Lab notebook, p. 12: Fe0.95Cu0.05, ML-estimated transverse sound speed = 3212 m/s
Lab notebook, p. 12: Cu0.83Ag0.17InTe2, ML-estimated transverse sound speed = 1705 m/s
Lab notebook, p. 12: LaLiZnAs2, ML-estimated transverse sound speed = 2884 m/s